Surrogate-model predictions

Within ML-r2SCAN+rVV10, titanium(10$\bar{1}$1) on thorium monoselenide (100) is found to have a work of separation of 2.2 J/m². Within ML-r2SCAN+rVV10, Y$_{3}$Ge$_{5}$(011) on strontium stannate (010) (remark: this method failed a lab check: work of separation) is found to have a work of separation of 2.3 J/m². Within ML-r2SCAN+rVV10, I4/m Zr5Te4(110) on P-3m1 Ta2C(01-11) is found to have a work of separation of 1.8 J/m². tantalum nitride (10$\bar{1}$0) [P$\bar{6}$2m] on tungsten diboride (0001) was studied in ML-r2SCAN+rVV10, where its work of separation equals 5.3 J/m². silver(100) on zinc chromite (100) was studied in ML-r2SCAN+rVV10 (remark: this method failed a lab check: work of separation), where its work of separation equals 1.4 J/m². Fm-3m ScSb(100) on Fm-3m RbCl(100) was studied in ML-r2SCAN+rVV10 (remark: this method failed a lab check: work of separation), where its work of separation equals 0.2 J/m². iron(110) on magnesium(0001) was studied in ML-r2SCAN+rVV10, where its work of separation equals 2.6 J/m². Within ML-r2SCAN+rVV10, P63/mmc Er(0001) on P42/nmc ZrO2(100) (remark: this method failed a lab check: work of separation) is found to have a work of separation of 2.1 J/m². Within ML-r2SCAN+rVV10, P63/mmc Cd(10-10) on P63mc AlN(0001)A (remark: this method failed a lab check: work of separation) is found to have a work of separation of 2 J/m². silver selenate (001) on cubic zirconia(111) was studied in ML-r2SCAN+rVV10, where its work of separation equals 1.2 J/m². Within ML-r2SCAN+rVV10, TiTc(110) on lithium iodide (100) (remark: this method failed a lab check: work of separation) is found to have a work of separation of 0.7 J/m². Fm-3m LaBi(100) on I4/mmm K2UO4(001) was studied in ML-r2SCAN+rVV10 (remark: this method failed a lab check: work of separation), where its work of separation equals 0.4 J/m². A15 tungsten(100) on AlGaN$_{2}$(010) [wurtzite (10-10)] was studied in ML-r2SCAN+rVV10 (remark: this method failed a lab check: work of separation), where its work of separation equals 3.3 J/m². Cu$_{3}$Sn(100) on actinium dihydride (111) was studied in ML-r2SCAN+rVV10, where its work of separation equals 1.6 J/m². rhodium(110) on lithium arsenide (10$\bar{1}$0) was studied in ML-r2SCAN+rVV10 (remark: this method failed a lab check: work of separation), where its work of separation equals 2.2 J/m². Within ML-r2SCAN+rVV10, ruthenium(0001) on RbSmO$_{2}$(0001) (remark: this method failed a lab check: work of separation) is found to have a work of separation of 0.5 J/m².